crystal  space group  system  method  remark  result
TaPt3 on AlGaAs2(001)  -  -  ML-r2SCAN  -  interfacial energy γ 0.8 J/m^2
Pt3Sn4  C2/m  (001) slab  ML-r2SCAN  -  vacuum work function 4.4 eV
RaNa6O4F2  Cc  -  ML-r2SCAN  -  me* 0.7 m_e
C6H4AgNO2  P21/c  (100) surface, from the bulk band edges  ML-HSE06  -  ionization potential 5.8 eV
La0.7Si0.24Ta0.06O1.35N0.22 glass  -  -  an ML model of a learned potential  -  ρ 5.7 g/cm3
LaGdMoO6  P-31c  neutral gadolinium vacancy defect, Gd-rich  ML-r²SCAN+U  -  defect formation enthalpy ΔHf 12.7 eV
iron  P63/mmc  isolated Mg solute atom  ML-r2SCAN  -  heat of solution ΔH_sol from the pure element 0.9 eV
Hf4TaN4  I4/m  Hf–Ta antisite pair, charge: 0  ML-r2SCAN  -  formation energy of a pair of neighbouring anti-site defects 0.3 eV
Au4CoAl  P3m1  (10-11) slab  ML-r2SCAN  -  surface energy per unit area 1.0 J/m^2
Pd3PtAu2  Ibam  -  ML-r2SCAN  -  Drude plasma frequency 5.0 eV
film of AlGaN2(010) (Pmc21) [wurtzite (10-10)] on BaGeF6(01-12) (R-3m)  -  -  ML-r²SCAN+rVV10 with HSE06 band edges  -  valence band lineup (AlGaN2 measured from BaGeF6) 4.4 eV
MgPtRh2O6  Cmmm  Mg migration by the vacancy mechanism, path: the easiest  ML-r²SCAN on a learned potential's paths  -  E_mig 1.3 eV
La2OP  I41/amd  -  ML-r²SCAN+rVV10  -  bulk elastic modulus 92 GPa
Rb3NiHAs2O8  C2/m  -  ML-r2SCAN  -  valence-band hole effective mass 15 m_e
Ge4In5Al  P4/m  -  ML-r2SCAN  -  estimated Eg 0.0 eV
AlP/In0.0625Al0.9375As0.3125P0.6875, coherently strained to (001)-oriented Al0.3125Ga0.6875P  -  -  ML-HSE06 + spin-orbit coupling  this method failed a lab check  conduction band lineup (In0.0625Al0.9375As0.3125P0.6875 measured from AlP) 0.0 eV
Ga on top of In2AsP(001)  -  -  ML-r2SCAN  -  interfacial energy γ 0.4 J/m^2
NaAtBr2  R-3m  -  ML-r²SCAN+rVV10  -  bulk elastic modulus 16 GPa
Sr5Ga6O14  P21/c  Y on Sr's site  ML-HSE06  further charges may be stable  (+/0) charge transition level above the VBM 4.8 eV
Hf10C6As5  C2/m  -  ML-r2SCAN  -  formation energy per atom -1.0 eV per atom
Mg10Si3WN12  P1  -  ML-r2SCAN  -  formation energy per atom -1.0 eV per atom
Mg2Al2Ge6C7O3  P-3m1  (20-21) slab  ML-r²SCAN+rVV10  -  surface energy per unit area 2.7 J/m^2
amorphous Si36La32Ti20Zr12 oxide  -  -  ML-r²SCAN with HSE06's shift  a learned potential made the glass; this method failed a lab check  estimated E_Tauc 4.6 eV
La2SnO2Se3  Pnma  at 300 K  ML-r2SCAN  -  isotopically pure κph 1.9 W/(m K)
NaIO4·3H2O  P63mc  -  ML-r²SCAN+rVV10  -  bulk elastic modulus 35 GPa
As29S71 glass (at.%)  -  -  ML-r²SCAN+D3  a learned potential made the glass  energy of formation 0.0 eV per atom
Pa3TiNb2Ga3  P4/nmm  -  ML-r2SCAN  -  Drude plasma frequency 2.9 eV
NiAl(110) on TiO2(101) (rutile structure)  -  -  ML-r²SCAN+rVV10  this method failed a lab check  work of interfacial separation per unit area 1.2 J/m^2
Ni2BiTe2 bilayer  -  -  ML-r²SCAN+rVV10  this method failed a lab check  separation work 0.44 J/m^2
VN(100) (Fm-3m) deposited on B(01-12) (R-3m)  -  -  ML-r²SCAN+rVV10  this method failed a lab check  interface separation energy 2.4 J/m^2
Fe2SBr2  Cm  -  ML-r²SCAN+rVV10  -  me* 6 m_e
In7AlP8  F-43m  -  ML-r²SCAN+rVV10  without LO-TO splitting  highest phonon wavenumber at q = 0 (without LO–TO splitting) 385 cm^-1